Surrogate-model predictions

crystal & space group & case & theory & result \\
\hline
alpha-Al2O3 & R-3c & Na substituting for Al and the Cu_i defect on neighbouring sites & ML-HSE06 & binding energy in the neutral charge state 9.99 eV \\
diamond & - & Te substituting for C next to a Cu atom at an interstitial site & estimated HSE06 & binding energy with pair and constituents neutral 1.8 eV \\
zinc-blende GaAs & F-43m & nearest-neighbour configuration of the Cu_i defect and Be on the Ga sublattice & ML-predicted HSE06 & binding energy (attraction positive) for Be_Ga(-1) + Cu_i(+1) → Be_Ga–Cu_i(0) 0.53 eV \\
hexagonal GaN & - & interstitial chlorine beside a carbon atom occupying a gallium site & estimated HSE06 & binding energy (positive if they attract) (between neutral defects) 3.02 eV \\